Approximate values from a learned model for known or invented materials (not calculations)

## RhLa3C4 (Immm, orthorhombic), (013) face
ML-r2SCAN+rVV10 results
electron work function: 2.61 eV

## Hg5Pd3Te (I-4m2, tetragonal), (101) face
ML-r²SCAN results
electron work function: 4.43 eV